Estimates for ideal, clean interfaces

{"formula": "ThSiO4(110)/InGaN2(100) [wurtzite (11-20)] interface", "xc": "estimated r²SCAN+rVV10", "work of separation (WoS) [J/m²]": 1}
{"formula": "Pnnm PtGe2(101) on F-43m AlP(110)", "xc": "estimated r²SCAN+rVV10", "remark": "this method failed a lab check: work of separation", "work of separation (WoS) [J/m²]": 1.39}
{"formula": "Fd-3m ScNi2(110) on P42/mnm RuO2(110)", "xc": "estimated r²SCAN+rVV10", "work of separation (WoS) [J/m²]": 4.34}
{"formula": "P6/mmm NbAu2(10-10) on I222 Ag2BaSnS4(010)", "xc": "estimated r²SCAN+rVV10", "remark": "this method failed a lab check: work of separation", "work of separation (WoS) [J/m²]": 2.28}
{"formula": "Nb3Te(100)/YTaO4(001) interface", "xc": "estimated r²SCAN+rVV10", "remark": "this method failed a lab check: work of separation", "work of separation (WoS) [J/m²]": 1.68}
{"formula": "Sr3Ti2O7(001)/CuGaO2(01-12) interface", "xc": "estimated r²SCAN+rVV10", "work of separation (WoS) [J/m²]": 0.91}
{"formula": "Ta2Ni(101)/BaMg2P2(0001) interface", "xc": "estimated r²SCAN+rVV10", "remark": "this method failed a lab check: work of separation", "work of separation (WoS) [J/m²]": 2.99}
{"formula": "TaN(10-11) [P-62m]/CaWO4(001) interface", "xc": "estimated r²SCAN+rVV10", "remark": "this method failed a lab check: work of separation", "work of separation (WoS) [J/m²]": 1.68}
{"formula": "BaAg2(011)/CuAl2(101) interface", "xc": "estimated r²SCAN+rVV10", "work of separation (WoS) [J/m²]": 1.58}
{"formula": "LaTe(100)/cubic C(111) interface", "xc": "estimated r²SCAN+rVV10", "remark": "this method failed a lab check: work of separation", "work of separation (WoS) [J/m²]": 3.27}
{"formula": "F-43m AlAs(110) on R-3m RbDyO2(10-11)", "xc": "estimated r²SCAN+rVV10", "work of separation (WoS) [J/m²]": 1.11}
{"formula": "Pnma MgB4(100) on R-3m Bi4Te3(10-14)", "xc": "estimated r²SCAN+rVV10", "work of separation (WoS) [J/m²]": 0.67}
{"formula": "Nb(110)/Mg(0001) interface", "xc": "estimated r²SCAN+rVV10", "work of separation (WoS) [J/m²]": 2.57}
{"formula": "TaRuSb(110)/SrBiO3(10-1) interface", "xc": "estimated r²SCAN+rVV10", "work of separation (WoS) [J/m²]": 3.73}
{"formula": "I-42d CuAlTe2(001) on Pm-3m RbMnF3(100)", "xc": "estimated r²SCAN+rVV10", "work of separation (WoS) [J/m²]": 0.46}
{"formula": "tetragonal ZrO2(101)/IrF3(10-14) interface", "xc": "estimated r²SCAN+rVV10", "work of separation (WoS) [J/m²]": 2.53}